Surrogate-model predictions for known or invented materials:

[ML-r2SCAN shifted to the HSE06 gap] rhombohedral OH4PbCl3 (No. 146): birefringence at 589 nm = 0.03
[ML-r2SCAN shifted to the HSE06 gap] trigonal YGaAs2O8 (No. 164): birefringence at 589 nm = 0.05
[ML-r2SCAN+rVV10 shifted to the HSE06 gap] C10H12I4O (P21): birefringence at 589 nm = 0.6
[ML-r2SCAN shifted to the HSE06 gap] orthorhombic strontium niobium oxide Sr2NbO5 (No. 62): birefringence at 589 nm = 0.5
[ML-r2SCAN+rVV10 shifted to the HSE06 gap] triclinic C32H26Te2 (No. 2): birefringence at 589 nm = 0.6
[ML-r2SCAN shifted to the HSE06 gap] rhombohedral TlBi(SO4)2 (No. 148): birefringence at 589 nm = 0.013
[ML-r2SCAN+U shifted to the HSE06 gap] trigonal AsPaZrO6 (No. 163): birefringence at 589 nm = 0.12
[ML-r2SCAN+rVV10 shifted to the HSE06 gap] LiC3N2H6O (P-1): birefringence at 589 nm = 0.25